ML-r²SCAN gives AuSn5Sb4 (I4/mmm) a bulk modulus of 60 GPa.
ML-r2SCAN+U predicts that NiFeF5 (P21/c) has a bulk modulus of 73 GPa.
ML-PBEsol gives Na2Ti4O9 (P-1) a bulk modulus of 86 GPa.
ML-r²SCAN predicts that Ca3PtMg8 (R-3m) has a bulk modulus of 38.5 GPa.
ML-r2SCAN+rVV10 predicts that MnBi2 (P-3m1) has a bulk modulus of 38.2 GPa.
ML-r²SCAN gives InCd2Ge2 (I4/mmm) a bulk modulus of 52 GPa.
ML-r²SCAN predicts that La3IrFe (R3) has a bulk modulus of 43.6 GPa.
ML-r²SCAN predicts that Zr2PoP5N8 (P-1) has a bulk modulus of 76 GPa.